Please note that all values here are machine-learned estimates of the indicated method's results, not actual calculations or measurements. Some random noise has been added.

In the ML-estimated DFT-HSE06 description of a vacant site bordered by one S and two Bi in substitutional positions in diamond-cubic Ge (Fd-3m, no. 227), the full dissociation energy (cost of separating the cluster into a vacancy and individual dopants, all neutral) is about 5.8 eV.
If ML-estimated DFT-r2SCAN is used for a single zirconium interstitial at the interface of Y2In on Si(111) (remark: an idealized interface), the resulting best-site segregation energy is about -2.6 eV.
Estimated binding energy E_b for neutral pair from neutral constituents (positive if bound) for a Hf–Ca defect pair (Hf_i–Ca_Ce) in ceria (CeO2) (ML-estimated DFT-HSE06): 3.7 eV.
In ML-estimated DFT-r2SCAN, the energy of segregation (dopant at the optimal interface site minus dopant in the semiconductor) associated with a substitutional arsenic atom at the interface of TiCu2Al on Ge(111) (remark: an idealized interface) is -1.2 eV.
For a system consisting of a B substitutional on Hf adjacent to Sc at an interstitial site in hafnium orthosilicate (I41/amd), the ML-estimated DFT-HSE06 E_bind (energy released on pairing) for neutral defects is 9.6 eV.
We consider the Ti_Ge–Liᵢ pair in Ge, for which the ML-estimated DFT-HSE06 binding energy (neutral defects, > 0 is attractive) is 0.40 eV.
The ML-estimated DFT-HSE06 value of the binding energy (positive if they attract) (between neutral defects) for the (Br_Ge–Pt_i) defect complex in zinc blende GeSi (an ordered alloy) is 2.3 eV.
What does ML-estimated r2SCAN+rVV10 give for the relaxed work of adhesion of CoAl(110) on Ta-terminated TaN(10-11) (tungsten carbide type) with an amount of oxygen equivalent to 3/4 ML between them (remark: this method has passed no lab check, and failed one on pairs that react)? 2.1 J m-2.
Here the relaxed separation work (lower of the values for leaving the impurity on the film or on the substrate) for the Bi(0001)/ζ-Fe2N-structured Mo2C(111) interface with a sheet density of 5.4e14 carbon atoms per cm² (remark: this method has passed no lab check, and failed one on pairs that react) is given by ML-estimated r2SCAN+rVV10 as 1.26 J m-2.
Checked the ML-estimated DFT-HSE06 binding energy E_b (neutral pair from neutral constituents, positive means attraction) for a C–Au defect pair (C(i)–Au(Ge)) in α-Ge and got about 1.6 eV.
For the Eb (> 0 is attractive) for neutral pair from neutral constituents of Br on Si's site next to Cu on Si's site in diamond cubic Si (Fd-3m), ML-estimated DFT-HSE06 yields 2.7 eV.
In ML-estimated r2SCAN+rVV10, the interfacial work of separation (both surfaces relaxed, impurity retained by the one that binds it more strongly) associated with Ag(111) on Al2O3(0001) (corundum type) with sulfur at 5.8 atoms per nm² trapped beneath the film (remark: this method failed a lab check: a work of adhesion's change between two substrates) is 1.0 J m-2.
Density functional theory with ML-estimated DFT-HSE06 puts the pair binding energy for neutral defects (isolated defects minus complex) for the As–Zn complex (As_O–Zn_Al) in theta-alumina at about 1.96 eV.
The ML-estimated DFT-HSE06 result for the binding energy (positive if they attract) (between neutral defects) of Mo in an interstitial position complexed with Ti in an interstitial position (Moᵢ–Tiᵢ) in monoclinic hafnium dioxide is about 0.7 eV.
